None of the values below was calculated or measured; each is a machine-learned estimate of what the named method would yield. Some random noise has been added.

We consider Sb(0001) bonded to fluorite-type SrF2(111) with Al at 1.75 monolayer coverage in between (remark: not checked against measurements), for which the ML-estimated r2SCAN relaxed work of adhesion is about 0.2 J/m².
Question: For As at a site normally held by Se adjacent to Mg on the W sublattice in monolayer WSe2, what is the pairing energy (isolated neutral defects minus neutral pair, positive if bound) in ML-estimated HSE06? Answer: 0.90 eV.
The interfacial segregation energy obtained with ML-estimated r2SCAN for interstitial Cu placed at the Pd-on-Si(111) interface (remark: an idealized interface) is about -1.5 eV.
For the Ge vacancy in the first coordination shell of substitutional Ni in germanium, the ML-estimated HSE06 binding energy (drop in energy from two distant neutral defects to one neutral pair) is 0.72 eV.
Note that the ML-estimated r2SCAN+rVV10 film-substrate work of separation (including relaxation, with the impurity remaining on the surface where it is more stable) for Ni(001) on In2O3(110) (bixbyite structure) with O at a coverage of 0.08 ML between them (remark: this method failed a lab check: a work of adhesion's change between two substrates) is 2.10 J/m².
The pair stabilization energy (energy saved by combining two neutral defects into a neutral complex) obtained with ML-estimated HSE06 for the Ti_i defect in the first coordination shell of one Ni atom in an interstitial position in monoclinic HfO2 is 0.42 eV.
Using ML-estimated HSE06, we find that the interstitial-to-cluster binding energy for an extra Ag atom between lattice sites added to the Al2V complex in germanium (remark: all defects neutral) is 3.0 eV.
Within ML-estimated r2SCAN+rVV10, the relaxed separation work (lower of the values for leaving the impurity on the film or on the substrate) for the Ag(001)/Ta-ended Ta2B(001) (CuAl2 structure) interface after the addition of O at 9.0 atoms per nm² (remark: this method has passed no lab check, and failed one on pairs that react) comes to about 1.0 J/m².
The ML-estimated r2SCAN data give the segregation energy (energy change on moving the dopant from inside the semiconductor to its most stable interface site) for one Cr atom in an interstitial position at the Si(111) face beneath a layer of ScNi2Ga (remark: an idealized interface) as -2.1 eV.
The total association energy (energy released when the vacancy and all dopants come together, all species neutral) that ML-estimated HSE06 assigns to the PAs2V cluster in Si is 5.1 eV.
At the ML-estimated r2SCAN+rVV10 level, the relaxed interfacial work of separation for a film of Mg(0001) on YOF(0001) (rhombohedral oxyfluoride structure) with 6.9e14 O atoms per square centimetre at the interface (remark: this method failed a lab check: a work of adhesion's change between two substrates) is 0.7 J/m2.
This section concerns the Nb_i defect at the boundary between SiGe(110) and a film of Mg (remark: an idealized interface), whose segregation energy per dopant atom in ML-estimated r2SCAN is about -0.96 eV.
Entry for a pair of adjacent defects in Al2O3 (R-3c) comprising Ni substituting for Al and the Mn_i defect (remark: all defects neutral): ML-estimated HSE06 defect-defect binding energy = 2.6 eV.
Our ML-estimated HSE06 estimate of the stepwise interstitial binding energy for the complex formed when Co at an interstitial site joins a complex of one vacancy and four P on adjoining lattice sites in silicon (remark: all defects neutral) is about 3.0 eV.
If ML-estimated r2SCAN is used for a single Al interstitial in the interfacial region of amorphous Al2O3/Si3Ge(001) (remark: an idealized interface; a learned potential made the glass), the resulting segregation energy (best interface site versus semiconductor bulk, negative values favour pile-up) is about -3.3 eV.
If you need the dopant segregation energy for a single Al interstitial at an interface site in the PtIn2 (relaxed from COD 9009697)/Ge(001) stack (remark: an idealized interface), ML-estimated r2SCAN gives -2.4 eV.
ML-estimated HSE06 puts the total cluster binding energy for a vacancy whose nearest neighbours include one As and three N in Si (remark: all defects neutral) at 9.86 eV.
